Surrogate-model predictions

| Compound | Space group | System | Functional | Remark | Result |
|---|---|---|---|---|---|
| monoclinic HfO2 | P21/c | K_Hf-F_i complex | estimated HSE06 | shallow levels aren't counted | -2/-4 thermodynamic level below the CBM 3.18 eV |
| TiO2 | - | Pt_int in the 0 charge state, anatase | ML-estimated HSE06 | - | migration barrier 1.27 eV |
| Hf0.5Zr0.5O2 in hafnia's polar orthorhombic form, with Hf and Zr in alternate (001) planes | - | Si_Hf-Zn_Zr complex | ML-predicted HSE06 | shallow levels aren't counted | position of the +1/0 level above the VBM 0.95 eV |
| Ga2O3 | C2/m | interstitially diffusing Sn in charge state 0, β-phase | ML-HSE06 | - | energy barrier for diffusion (excluding formation) 0.67 eV |
| 2H-WSe2 | P63/mmc | Cl_i defect as a nearest neighbour of one Ni atom in an interstitial position | ML-estimated HSE06 | - | binding energy of the complex formed via Cl_i(0) + Ni_i(0) → Cl_i–Ni_i(0) 0.33 eV |
| Si | - | interstitial vanadium next to a substitutional Sc impurity | ML-estimated HSE06 | shallow levels aren't counted | donor level (1+/0) below Ec 0.37 eV |
| rhombohedral LaAlO3 | R-3c | complex of B substituting for La and Zr substituting for La at nearest-neighbour separation | ML-HSE06 | shallow levels aren't counted | ε(+3/+2) above the valence band maximum 0.26 eV |
| quartz-type GeO2 | - | Sn_Ge-Co_i pair | estimated HSE06 | - | binding energy of the pair in charge state +1 0.11 eV |
| zircon-type ZrSiO4 | - | H atom at an interstitial site beside a Nb atom occupying a Si site | ML-predicted HSE06 | - | binding energy (positive if they attract) (Nb_Si(+1) + H_i(+1) → Nb_Si–H_i(+2)) -0.2 eV |
| 3C-SiC | - | Co substituting Si and migrating via a Si vacancy in charge state +2 | estimated HSE06 | - | migration enthalpy 5.85 eV |
| w-AlN | - | single N interstitial next to the V_Al defect | ML-HSE06 | shallow levels aren't counted | transition level above valence band (+1/0) 1.67 eV |
| alpha-quartz SiO2 | - | one P atom in place of a host O atom in the first coordination shell of the V_O defect | estimated HSE06 | - | binding energy (positive if they attract) (between neutral defects) 1.14 eV |
| MgO | - | Pt_i(0), rock-salt | surrogate r2SCAN | - | migration barrier 0.88 eV |
| ZrO2 | P21/c | interstitial Cr diffusion, monoclinic, charge +2 | estimated r2SCAN | - | activation energy for migration 2.66 eV |
| zinc-blende GaAs | - | Ga on As's site next to Ti on Ga's site | ML-estimated HSE06 | - | reaction energy gain for Ga_As(-1) + Ti_Ga(0) → Ga_As–Ti_Ga(-1) 1.03 eV |
| C | Fd-3m | Sb migration by the interstitial mechanism, diamond-cubic, charge +1 | ML-r2SCAN | - | long-range migration barrier 5.84 eV |